1. amorphous Fe73La14Ti7Nb6 oxide: ML-r²SCAN+rVV10 (remark: a learned potential made the glass) E_form -2.52 eV/atom
2. amorphous N–H (49 at.% N and 51 at.% H, 1.779 g/cm3): ML-r²SCAN+rVV10 (remark: a learned potential made the glass) E_form -0.22 eV/atom
3. amorphous Mo0.82Sc0.18: ML-DFT (r2SCAN) (remark: a learned potential made the glass) E_form 0.28 eV/atom
4. melt-quenched amorphous Hf–In–Zn–Mg–O (15.5 at.% Hf, 9.6 at.% In, 7.6 at.% Zn, 7.2 at.% Mg and 60.2 at.% O): ML-r²SCAN+rVV10 (remark: a learned potential made the glass) E_form -2.79 eV/atom
5. amorphous Si0.78Na0.13B0.09O1.76: ML-r²SCAN+rVV10 (remark: a learned potential made the glass) E_form -2.88 eV/atom
6. amorphous Y0.87B0.11La0.02O1.5: ML-r²SCAN+rVV10 (remark: a learned potential made the glass) E_form -3.71 eV/atom
7. amorphous Ba52Hf48 oxynitride with 18% N: ML-r²SCAN+rVV10 (remark: a learned potential made the glass) E_form -3.05 eV/atom
8. amorphous N0.59Si0.41 (2.084 g/cm3): ML-r²SCAN+rVV10 (remark: a learned potential made the glass) E_form -0.82 eV/atom
9. amorphous Si45Ni44Sr11 oxide: ML-r²SCAN+rVV10 (remark: a learned potential made the glass) E_form -2.60 eV/atom
10. amorphous WLuOxNy (W:Lu = 88:12, O:N = 50:50): ML-r²SCAN+rVV10 (remark: a learned potential made the glass) E_form -1.54 eV/atom
11. amorphous W0.74Nb0.12Sr0.08Ga0.06O2.69: ML-r²SCAN+rVV10 (remark: a learned potential made the glass) E_form -2.36 eV/atom
12. amorphous TiLaMgOxNy (Ti:La:Mg = 45:31:24, O:N = 84:16): ML-r²SCAN+rVV10 (remark: a learned potential made the glass) E_form -3.10 eV/atom
13. amorphous Bi0.39Zn0.37Sn0.24O1.435: ML-r²SCAN+rVV10 (remark: a learned potential made the glass) E_form -1.53 eV/atom
14. amorphous B0.53Si0.32C0.15 (2.219 g/cm3): ML-r²SCAN+rVV10 (remark: a learned potential made the glass) E_form 0.36 eV/atom
15. amorphous In0.38Al0.27Sn0.2Zr0.15O1.675: ML-r²SCAN+rVV10 (remark: a learned potential made the glass) E_form -2.44 eV/atom
16. amorphous AlZrOxNy (Al:Zr = 70:30, O:N = 55:45): ML-r²SCAN+rVV10 (remark: a learned potential made the glass) E_form -2.43 eV/atom